Estimates from a network trained on simulations for real and hypothetical materials (not first-principles results).

Q: What does ML-r2SCAN+rVV10 shifted to the HSE06 gap give for Pa3TlBr10O3 (space group C2/m)?
A: The refractive index at long wavelengths is 2.03.

Q: What does ML-r2SCAN+rVV10 and r2SCAN give for triclinic SrAg2GeSeO3 (space group P1)?
A: The largest longitudinal d is 9.0 pC/N.